ML-DFT (r2SCAN) gives amorphous Te$_7$Se$_{93}$ (remark: a learned potential made the glass) a static relative permittivity of 9.7.
ML-r²SCAN+rVV10 predicts that ordered NbTe$_{1.5}$S$_{0.5}$ (P3m1, No. 156) has a predicted band gap of 0.00 eV.
ML-DFT (r2SCAN) gives Cu$_2$Er$_2$O$_5$ (Pna2$_1$, No. 33) a shear modulus of 56 GPa.
ML-DFT (r2SCAN) gives a (100)-oriented surface of ScAu$_4$Hf (C2/m, No. 12) a work function φ of 4.48 eV.
ML-r²SCAN+rVV10 with HSE06 band edges gives Sb(0001) on YVO4(100) (zircon structure) a Φ$_{Bn}$ of 0.39 eV.
ML-HSE06, on the structure from r²SCAN gives Fe4Ni4WCl2O12 (Cmm2) a high-frequency dielectric constant of 4.46.
ML-hybrid DFT (HSE06) gives Nb$_3$TaPtHfO$_8$N$_4$ (P2$_1$, No. 4) a predicted band gap of 2.50 eV.
ML-DFT (r2SCAN) gives BeGa2GeAs4 (Cmc21) (temperature: 300) an isotopically pure average lattice thermal conductivity at 300 K (r2SCAN, BTE) of 34 W/(m K).
ML-DFT (r2SCAN) predicts that CuAgO (Cmme, No. 67) has a predicted band gap of 0.46 eV.
ML-RPBE predicts that a (01$\bar{1}$1)-oriented surface of InGePd$_8$Pt$_8$ (P$\bar{3}$m1, No. 164) has a DFT (RPBE) adsorption energy for O* of 1.16 eV.
ML-DFT (r2SCAN) gives SrCsSi$_2$NH$_6$F$_{22}$ (P1, No. 1) a static dielectric constant ε$_0$ of 4.65.
ML-DFT (r2SCAN) predicts that TiSrN$_2$ (Pna2$_1$, No. 33) has an optical dielectric constant calculated with r2SCAN of 6.27.